Machine-learning estimates, not calculations

A complex of nickel on the silicon site and the carbon vacancy in 4H-SiC was studied in estimated HSE06, where its binding energy (positive if they attract) (Ni_Si(0) + v_C(+2) → Ni_Si–v_C(+2)) equals 1.63 eV.
Ta on Zr's site next to W on Zr's site in monoclinic ZrO2 was studied in estimated HSE06 (remark: shallow levels aren't counted), where its +2/+1 level, VBM-referenced equals 3.34 eV.
Within ML-estimated r2SCAN, Ga migration by the interstitial mechanism in Al2O3 (R-3c) (corundum, charge -1) is found to have a rate-limiting migration barrier of 1.71 eV.
Within ML-predicted HSE06, Nb on Hf's site next to interstitial Fe in polar orthorhombic HfO2 is found to have a binding energy associated with Nb_Hf(-1) + Fe_i(0) → Nb_Hf–Fe_i(-1) of 0.54 eV.
Within surrogate HSE06, Sb on Hf's site next to a vacancy of O in Hf0.5Zr0.5O2 in hafnia's polar orthorhombic form, with Hf and Zr in alternate (001) planes is found to have a stabilization energy of the pair in Sb_Hf(+1) + v_O(0) → Sb_Hf–v_O(+1) of 1.63 eV.
The Sr_Ga substitutional defect and an interstitial C atom on neighbouring sites in β-Ga2O3 (C2/m) was studied in ML-HSE06 (remark: shallow levels aren't counted), where its thermodynamic +1/0 level above the valence band equals 2.84 eV.
The complex formed by vanadium at an interstitial site and a Ga vacancy in hexagonal gallium nitride was studied in ML-predicted HSE06, where its association energy ((V_Ga-vanadium_i) (q = +2) formed from V_Ga (q = 0) + vanadium_i (q = +2), positive if bound) equals 4.41 eV.